Calculated results with some random noise added

wurtzite AlN, B on Al's site next to Mg on Al's site; approximate HSE06; stabilization energy of the pair in B_Al(0) + Mg_Al(0) → B_Al–Mg_Al(0): 0.99 eV
monoclinic HfO2, S_O-V_O complex; approximate HSE06 (remark: a level of S_O–v_O may be missing); +2/+1 thermodynamic level (from VBM): 4.45 eV
β-Ga2O3, Zn on Ga's site next to a vacancy of O; approximate HSE06; pair binding energy for a Fermi level at the host's own trapped hole's level: 0.2 eV
argutite (GeO2), one N atom in place of a host O atom and substitutional N on the O site side by side; approximate HSE06; transition level above valence band (+2/0): 1.2 eV